Approximate values from a learned model for real and hypothetical materials (not simulated directly)

monoclinic Np2O2F5 (No. 12) by ML-r²SCAN+U => resistivity–mean free path product along the best axis 44.7 ×10⁻¹⁶ Ω m²
CrFeCu (I4mm) by ML-DFT-r2SCAN => resistivity–mean free path product along the best axis 14.8 ×10⁻¹⁶ Ω m²
tetragonal AgNi7Ga2Sb2 (No. 139) by ML-DFT-r2SCAN => resistivity–mean free path product along the best axis 9.7 ×10⁻¹⁶ Ω m²
monoclinic Sc2AgCoGa4 (No. 6) by ML-DFT-r2SCAN => resistivity–mean free path product along the best axis 17.2 ×10⁻¹⁶ Ω m²
Ba2MgAl3Sb4 (P-4m2) by ML-DFT-r2SCAN => resistivity–mean free path product along the best axis 17.6 ×10⁻¹⁶ Ω m²
tetragonal MoRhMn3 (No. 127) by ML-DFT-r2SCAN => resistivity–mean free path product along the best axis 13.6 ×10⁻¹⁶ Ω m²
tetragonal SrY5Sn4 (No. 123) by ML-DFT-r2SCAN => resistivity–mean free path product along the best axis 28.7 ×10⁻¹⁶ Ω m²
orthorhombic Hf2Rh5In (No. 55) by ML-DFT-r2SCAN => resistivity–mean free path product along the best axis 14.9 ×10⁻¹⁶ Ω m²
tetragonal La2Pd4ZnSb3 (No. 115) by ML-DFT-r2SCAN => resistivity–mean free path product along the best axis 16.2 ×10⁻¹⁶ Ω m²
La8AlSi7Ru8 (Pnma) by ML-DFT-r2SCAN => resistivity–mean free path product along the best axis 29.6 ×10⁻¹⁶ Ω m²
tetragonal YPtCuSi2 (No. 119) by ML-DFT-r2SCAN => resistivity–mean free path product along the best axis 10.2 ×10⁻¹⁶ Ω m²
orthorhombic Zr6CuAu5 (No. 71) by ML-DFT-r2SCAN => resistivity–mean free path product along the best axis 10.1 ×10⁻¹⁶ Ω m²
tetragonal B2Pt9Ni (No. 123) by ML-DFT-r2SCAN => resistivity–mean free path product along the best axis 9.5 ×10⁻¹⁶ Ω m²
ZnZr2Ga6 (P6/mmm) by ML-DFT-r2SCAN => resistivity–mean free path product along the best axis 16.2 ×10⁻¹⁶ Ω m²
tetragonal ordered ScSb0.8As0.2 (No. 139) by ML-r²SCAN+rVV10 => resistivity–mean free path product along the best axis 52.2 ×10⁻¹⁶ Ω m²
IrPd3Ge2 (Pmc21) by ML-DFT-r2SCAN => resistivity–mean free path product along the best axis 19.4 ×10⁻¹⁶ Ω m²
trigonal Nb2Cr3Mo4 (No. 164) by ML-DFT-r2SCAN => resistivity–mean free path product along the best axis 13.4 ×10⁻¹⁶ Ω m²
rhombohedral Pt2SbP2 (No. 166) by ML-r²SCAN+rVV10 => resistivity–mean free path product along the best axis 13.3 ×10⁻¹⁶ Ω m²
orthorhombic SrAuBi3 (No. 44) by ML-DFT-r2SCAN => resistivity–mean free path product along the best axis 17.6 ×10⁻¹⁶ Ω m²
tetragonal BaSc (No. 129) by ML-DFT-r2SCAN => resistivity–mean free path product along the best axis 27.5 ×10⁻¹⁶ Ω m²
tetragonal Zn2In8Ga (No. 123) by ML-DFT-r2SCAN => resistivity–mean free path product along the best axis 9.4 ×10⁻¹⁶ Ω m²
monoclinic Ti2V2Cr3 (No. 12) by ML-DFT-r2SCAN => resistivity–mean free path product along the best axis 9.6 ×10⁻¹⁶ Ω m²
tetragonal La2Pd3CuGe4 (No. 115) by ML-DFT-r2SCAN => resistivity–mean free path product along the best axis 11.2 ×10⁻¹⁶ Ω m²
tetragonal Li2Co5SnB2 (No. 127) by ML-DFT-r2SCAN => resistivity–mean free path product along the best axis 13.2 ×10⁻¹⁶ Ω m²
trigonal V10Ge6Sb (No. 162) by ML-DFT-r2SCAN => resistivity–mean free path product along the best axis 22.6 ×10⁻¹⁶ Ω m²
monoclinic FeCoPt4 (No. 12) by ML-DFT-r2SCAN => resistivity–mean free path product along the best axis 7.9 ×10⁻¹⁶ Ω m²
orthorhombic Y4C2Ge (No. 63) by ML-DFT-r2SCAN => resistivity–mean free path product along the best axis 34.4 ×10⁻¹⁶ Ω m²
Sc3SnB5 (P-3m1) by ML-DFT-r2SCAN => resistivity–mean free path product along the best axis 12.2 ×10⁻¹⁶ Ω m²
orthorhombic CuAg5Au2 (No. 55) by ML-DFT-r2SCAN => resistivity–mean free path product along the best axis 9.8 ×10⁻¹⁶ Ω m²
hexagonal BaCu2Al (No. 194) by ML-DFT-r2SCAN => resistivity–mean free path product along the best axis 11.0 ×10⁻¹⁶ Ω m²
Hf12Bi4PdPt (P-42m) by ML-DFT-r2SCAN => resistivity–mean free path product along the best axis 14.7 ×10⁻¹⁶ Ω m²
tetragonal SrHg2Si2 (No. 139) by ML-DFT-r2SCAN => resistivity–mean free path product along the best axis 19.7 ×10⁻¹⁶ Ω m²